Estimates, from a fitted model

# ML-estimated electron work function [electron volts]
Te2O: 5.15
NdGa6: 4.00
La0.75Nd0.25: 3.19
ZrAu2: 4.52